Estimated by a model fitted to DFT

surrogate HSE gives the Al_B-Hf_B complex in c-BN (remark: shallow levels aren't counted) a charge-state transition level (0/1-) referenced to the VBM of 5.06 eV.
ML-HSE predicts that the Ta_Y-N_i complex in cubic Y2O3 (remark: shallow levels aren't counted) has a charge-state transition level (1-/2-) referenced to the VBM of 5.1 eV.
ML-estimated HSE predicts that interstitial Cu next to interstitial K in diamond cubic Si (Fd-3m) (remark: shallow levels aren't counted) has a charge-state transition level (1+/0) referenced to the VBM of 1 eV.
ML-estimated HSE predicts that the N_O-N_O complex in monoclinic HfO2 (remark: shallow levels aren't counted) has a charge-state transition level (6+/4+) referenced to the VBM of 0.49 eV.
ML-estimated HSE gives the C_O-N_i complex in rutile SnO2 (remark: shallow levels aren't counted) a charge-state transition level (3+/1+) referenced to the VBM of 2.04 eV.
surrogate HSE predicts that the Al_Sc-Sn_Sc complex in bixbyite Sc2O3 (remark: shallow levels aren't counted) has a charge-state transition level (1+/1-) referenced to the VBM of 4.29 eV.
ML-estimated HSE gives Y on Si's site next to a vacancy of N in β-Si3N4 (P63/m) (remark: shallow levels aren't counted) a charge-state transition level (2-/3-) referenced to the VBM of 5.76 eV.
ML-predicted HSE predicts that As on Si's site next to Y on Hf's site in HfSiO4 (I41/amd) (remark: shallow levels aren't counted) has a charge-state transition level (0/2-) referenced to the VBM of 4.9 eV.
ML-estimated HSE predicts that the Fe_i-Na_i complex in alpha-quartz SiO2 (remark: shallow levels aren't counted) has a charge-state transition level (1+/1-) referenced to the VBM of 6.44 eV.
surrogate HSE predicts that the Mn_Ti-Cr_i complex in anatase TiO2 (remark: shallow levels aren't counted) has a charge-state transition level (0/1-) referenced to the VBM of 3.63 eV.
ML-predicted HSE predicts that Cd on Cu's site next to Fe on Cu's site in Cu2O (Pn-3m) (remark: shallow levels aren't counted) has a charge-state transition level (2+/1+) referenced to the VBM of 0.72 eV.
surrogate HSE gives C on O's site next to Y on Zn's site in wurtzite ZnO (P63mc) (remark: shallow levels aren't counted) a charge-state transition level (1+/0) referenced to the VBM of 1.31 eV.
ML-predicted HSE predicts that the Be_Al-P_Al complex in AlN (remark: shallow levels aren't counted) has a charge-state transition level (1+/1-) referenced to the VBM of 4.4 eV.
ML-estimated HSE predicts that the Mg_Ga-Cl_i complex in beta-Ga2O3 (C2/m) (remark: shallow levels aren't counted) has a charge-state transition level (1-/2-) referenced to the VBM of 3.95 eV.
surrogate HSE predicts that the W_In-H_i complex in CuAu-I ordered GaInAs2 (atomically ordered alloy) (remark: shallow levels aren't counted) has a charge-state transition level (1+/0) referenced to the VBM of 0.55 eV.
ML-predicted HSE predicts that the Ge_Al-Mo_Al complex in theta-Al2O3 (remark: shallow levels aren't counted) has a charge-state transition level (2+/1+) referenced to the VBM of 3.23 eV.
ML-estimated HSE predicts that the Be_In-Lu_In complex in cubic In2O3 (remark: shallow levels aren't counted) has a charge-state transition level (0/1-) referenced to the VBM of 1.24 eV.
ML-predicted HSE gives the S_C-Co_i complex in diamond (C) (remark: shallow levels aren't counted) a charge-state transition level (3+/2+) referenced to the VBM of 0.64 eV.
ML-predicted HSE gives the Be_Zr-Y_Si complex in ZrSiO4 (I41/amd) (remark: shallow levels aren't counted) a charge-state transition level (1-/2-) referenced to the VBM of 2.01 eV.
estimated HSE gives a defect pair of a Fe dopant on a Mo site and a vanadium interstitial in molybdenite (MoS2) (P63/mmc) (remark: shallow levels aren't counted) a charge-state transition level (2+/1+) referenced to the VBM of 0.8 eV.
estimated HSE predicts that the Li_Zn-P_Zn complex in ZnSe (remark: shallow levels aren't counted) has a charge-state transition level (0/2-) referenced to the VBM of 2.15 eV.
ML-estimated HSE gives the In_O-Sc_Ga complex in ZnGaInO4 (P2/m) (atomically ordered alloy) (remark: shallow levels aren't counted) a charge-state transition level (5+/3+) referenced to the VBM of 0.96 eV.
estimated HSE gives the La_Zr-Sc_Hf complex in ZrHfO4 (Pc) (atomically ordered alloy) (remark: shallow levels aren't counted) a charge-state transition level (1+/0) referenced to the VBM of 0.65 eV.
ML-estimated HSE gives the Sc_C-N_i complex in 4H-SiC (remark: shallow levels aren't counted) a charge-state transition level (1+/0) referenced to the VBM of 1.36 eV.